Output of a DFT surrogate for possibly hypothetical materials (not simulated directly):

When a neutral O vacancy in Mn3Y2O6 [I4/mmm] (O-rich) is calculated with ML-r²SCAN, the formation energy is 4.95 eV.
When a neutral missing K atom in ErNiK$_{2}$ [Amm2] (potassium chemical potential at its upper limit) is calculated with ML-r²SCAN, the formation energy is 0.55 eV.
When a neutral missing Ti atom in Ti$_{5}$S$_{4}$ [I4/m] (titanium chemical potential at its upper limit) is calculated with ML-r²SCAN, the formation energy is 1.08 eV.
When a neutral missing O atom in orthorhombic perovskite CaOsO$_{3}$ (oxygen chemical potential at its upper limit) is calculated with ML-r²SCAN, the formation energy is 4.16 eV.
We ran ML-r2SCAN+rVV10 on a neutral missing Sb atom in CdSn$_{2}$Sb$_{2}$ [R-3m] (antimony chemical potential at its upper limit) and found that its formation energy is 0.99 eV.
When a neutral missing La atom in RbLaO$_{2}$ [R-3m] (lanthanum chemical potential at its upper limit) is calculated with ML-r²SCAN, the formation energy is 12.20 eV.
When a neutral missing N atom in Y$_{2}$Zr$_{2}$N$_{3}$ [C2/m] (nitrogen chemical potential at its upper limit) is calculated with ML-r²SCAN, the formation energy is 4.45 eV.
When a neutral missing Bi atom in Ag$_{4}$Au$_{2}$Bi$_{3}$ [C2/m] (bismuth chemical potential at its upper limit) is calculated with ML-r²SCAN, the formation energy is 0.56 eV.
When a neutral missing Bi atom in Zn$_{3}$Bi$_{2}$ [P-3m1] (bismuth chemical potential at its upper limit) is calculated with ML-r2SCAN+rVV10, the formation energy is 0.82 eV.
We ran ML-r²SCAN on a neutral Sr vacancy in Sr6CaZr(BO3)6 [R-3] (Sr-rich) and found that its formation energy is 10.02 eV.
When a neutral missing P atom in WTc$_{2}$P$_{12}$ [C2/c] (phosphorus chemical potential at its upper limit) is calculated with ML-r²SCAN, the formation energy is 2.90 eV.
When a neutral missing O atom in Mg$_{2}$Ge$_{3}$O$_{8}$ [C2/m] (oxygen chemical potential at its upper limit) is calculated with ML-r²SCAN, the formation energy is 5.01 eV.
When a neutral missing Ta atom in NiTa$_{2}$O$_{6}$ [P2$_{1}$/c] (tantalum chemical potential at its upper limit) is calculated with ML-r²SCAN, the formation energy is 15.40 eV.
When a neutral missing O atom in Na$_{2}$ZrOsO$_{6}$ [Fm-3m] (oxygen chemical potential at its upper limit) is calculated with ML-r²SCAN, the formation energy is 3.00 eV.
When a neutral missing Ti atom in SrTi$_{2}$O$_{5}$ [C2] (titanium chemical potential at its upper limit) is calculated with ML-r²SCAN, the formation energy is 12.79 eV.
We ran ML-r²SCAN on a neutral missing N atom in Cr$_{2}$W$_{8}$N$_{11}$ [Cmmm] (nitrogen chemical potential at its upper limit) and found that its formation energy is 1.47 eV.
When a neutral missing O atom in BaNb$_{2}$Fe$_{8}$Co$_{3}$O$_{19}$ [P1] (oxygen chemical potential at its upper limit) is calculated with ML-r2SCAN+U, the formation energy is 4.19 eV.
When a neutral missing Co atom in La$_{2}$CoO$_{4}$ [Cmce] (cobalt chemical potential at its upper limit) is calculated with ML-r2SCAN+U, the formation energy is 2.04 eV.
When a neutral O vacancy in AgAlO2 [P63/mmc] (O-rich) is calculated with ML-r²SCAN, the formation energy is 5.03 eV.
When a neutral Cd vacancy in CdGaAsTe [R3] (Cd-rich) is calculated with ML-r²SCAN, the formation energy is 2.04 eV.
We ran ML-DFT-LDA on a neutral missing Al atom in Ti$_{4}$AlSi$_{3}$ [Pmm2] (aluminum chemical potential at its upper limit) and found that its formation energy is 2.23 eV.
When a neutral missing Bi atom in Bi$_{4}$Sb$_{2}$Se$_{3}$ [R-3m] (bismuth chemical potential at its upper limit) is calculated with ML-r2SCAN+rVV10, the formation energy is 1.07 eV.
We ran ML-r2SCAN+rVV10 on a neutral missing O atom in BaO$_{3}$ [P2$_{1}$2$_{1}$2] (oxygen chemical potential at its upper limit) and found that its formation energy is 0.23 eV.
We ran ML-r²SCAN on a neutral Si vacancy in Ni3Si [I-4] (Si-rich) and found that its formation energy is 3.04 eV.
We ran ML-r²SCAN on a neutral missing Rh atom in CaScRh$_{2}$ [P4/mmm] (rhodium chemical potential at its upper limit) and found that its formation energy is 1.29 eV.
When a neutral missing Sb atom in Bi$_{4}$Sb$_{4}$Ru$_{9}$Au$_{7}$ [Fm-3m] (antimony chemical potential at its upper limit) is calculated with ML-r²SCAN, the formation energy is 2.83 eV.
When a neutral missing O atom in SrFeSi$_{4}$O$_{10}$ [P4/ncc] (oxygen chemical potential at its upper limit) is calculated with ML-r2SCAN+U, the formation energy is 5.68 eV.
We ran ML-r²SCAN on a neutral missing O atom in CaLa$_{3}$Mn$_{4}$O$_{12}$ [Pm] (oxygen chemical potential at its upper limit) and found that its formation energy is 3.77 eV.
We ran ML-r2SCAN+rVV10 on a neutral missing In atom in InAl$_{4}$Sb$_{5}$ [R3m] (indium chemical potential at its upper limit) and found that its formation energy is 2.44 eV.
We ran ML-r²SCAN on a neutral missing In atom in Np$_{6}$AlInTe$_{10}$ [I4/mcm] (indium chemical potential at its upper limit) and found that its formation energy is 0.25 eV.
When a neutral missing S atom in Ba$_{4}$Ni$_{2}$Te$_{4}$Pb$_{2}$S$_{15}$ [P-1] (sulfur chemical potential at its upper limit) is calculated with ML-r2SCAN+rVV10, the formation energy is 0.65 eV.
We ran ML-r2SCAN+rVV10 on a neutral missing Se atom in NdAsSe [Pnma] (selenium chemical potential at its upper limit) and found that its formation energy is 3.74 eV.